Estimates from a network trained on simulations for materials that may not exist (not simulated directly)

- ZnMoTeO6 [P2_12_12], Vac_{Mo}: ML-DFT-HSE06 (remark: further charges may be stable) transition level above valence band (+1/0) 1.35 eV
- Sr0.42Si0.34Sc0.24O1.008N0.301 glass: ML-DFT-r2SCAN (remark: a learned potential made the glass) formation energy -2.81 eV/atom
- Ni4B3 on GaN(0001): ML-DFT-r2SCAN interface energy 1.76 J/m²
- HfNb2C2 [C2/c], (100) surface: ML-DFT-r2SCAN adsorption energy of CO by r2SCAN -3.76 eV
- BaO [Fm-3m]: ML-r2SCAN, quasi-harmonic to first order mean linear thermal expansion at 300 K by r2SCAN 15.6 10⁻⁶/K
- ZrZn2 on β-Ga2O3(001): ML-DFT-r2SCAN interface energy -1.54 J/m²
- LiF(110) covered by Zr(0001): ML-r2SCAN+rVV10 (remark: this method failed a lab check) work of separation 0.88 J/m²
- Mg2TaBO6 [Pnma]: ML-DFT-HSE06 estimated band gap 5.98 eV
- AgInP4S6 [P3], absolute temperature 300 K: ML-DFT-r2SCAN isotopically pure lattice thermal conductivity 0.86 W/(m K)
- AlGaN (75% Al)/Mg0.0625Cd0.0625Zn0.875O interface on a (10−10) ZnO substrate: ML-HSE06 with spin–orbit coupling (remark: this method failed a lab check) electron barrier from the first layer into the second -1.12 eV
- amorphous As34Te66: ML-r2SCAN+D3 (remark: a learned potential made the glass) estimated gap without tail states 0.94 eV
- MgGa4Pt2O11 [P-1]: ML-DFT-r2SCAN (remark: without LO-TO splitting) top optical phonon 756 cm-1
- Ge37Te49Se14 glass: ML-r2SCAN with HSE06's shift (remark: a learned potential made the glass; this method failed a lab check) estimated Tauc gap 0.55 eV
- La2YCu9 [R-3m]: ML-DFT-r2SCAN shear modulus 24.4 GPa
- Te14Ge12Si8Se66 glass: ML-r2SCAN+D3 (remark: a learned potential made the glass) estimated gap without tail states 1.61 eV
- Be3TeS2 [Cc], Te_{i}, at the defect's most favorable μ limit: ML-r2SCAN with HSE06 band edges (remark: further charges may be stable) formation energy with Fermi level in mid gap 5.03 eV
- Ag4Al2Ti5Nb4O25 [P1]: ML-DFT-r2SCAN (remark: without LO-TO splitting) top optical phonon 936 cm-1
- Li4Ca3Ge2N6 [C2/m]: ML-r2SCAN+rVV10 hole mass 1.14 m_e
- TiB on BeTe(001): ML-r2SCAN with HSE06 band edges (remark: this method failed a lab check) electron barrier 1.69 eV
- Co5Te3 [P6_3/mcm]: ML-DFT-HSE06 estimated band gap 0.00 eV
- Ag2Nb4O11 [R-3c]: ML-DFT-r2SCAN (remark: without LO-TO splitting) top optical phonon 888 cm-1
- ZrTe2–single-layer ZrS3 interface: ML-r2SCAN+rVV10 with HSE06 band edges (remark: this method failed a lab check) electron barrier 0.36 eV
- antimony in silver at 900 K: ML-DFT-r2SCAN free energy of segregation to grain boundaries -0.15 eV
- PdPtAs4 [P2_1/c], As/Pt site exchange, charge: 0: ML-DFT-r2SCAN energy to exchange two nearby atoms 2.59 eV